Estimates for ideal, clean interfaces

Compound	Functional	Remark	Result
cubic TaIr3(100) grown on cubic YZn(110)	estimated r2SCAN+rVV10	-	ideal work of separation (W_sep) 4.51 J/m²
B2 PrCd(110) grown on tetragonal NbRu(111)	estimated r2SCAN+rVV10	-	ideal work of separation (W_sep) 3.41 J/m²
cubic NiAl(111) grown on β-CdUO4(010)	estimated r2SCAN+rVV10	this method failed a lab check: work of separation	ideal work of separation (W_sep) 1.97 J/m²
cubic RhSi(111) grown on cubic Xe(111)	estimated r2SCAN+rVV10	this method failed a lab check: work of separation	ideal work of separation (W_sep) 0.3 J/m²
Pd(001) on Ti-ended CaTiO3(010) (orthorhombic perovskite structure)	estimated r2SCAN+rVV10	this method failed a lab check: a work of adhesion's change between two substrates	separation work 1.45 J/m²
cubic VN(100) grown on tetragonal Zr2Ni(211)	estimated r2SCAN+rVV10	-	ideal work of separation (W_sep) 3.47 J/m²
body-centered cubic Li(100) grown on cubic Ca(111)	estimated r2SCAN+rVV10	-	ideal work of separation (W_sep) 0.93 J/m²
hexagonal LiPd(10-10) grown on hexagonal Ti(0001)	estimated r2SCAN+rVV10	-	ideal work of separation (W_sep) 4.2 J/m²
hexagonal WB2(0001) grown on cubic LaPd3(110)	estimated r2SCAN+rVV10	-	ideal work of separation (W_sep) 3.92 J/m²
β-Ta2N(0001) grown on cubic MgAg(110)	estimated r2SCAN+rVV10	-	ideal work of separation (W_sep) 3.05 J/m²
Fm-3m TiN(100) on P42/mnm CoGa3(100)	estimated r2SCAN+rVV10	-	ideal work of separation (W_sep) 1.57 J/m²
H-phase Ti2AlN(0001) grown on orthorhombic Nb2C(100)	estimated r2SCAN+rVV10	-	ideal work of separation (W_sep) 3.62 J/m²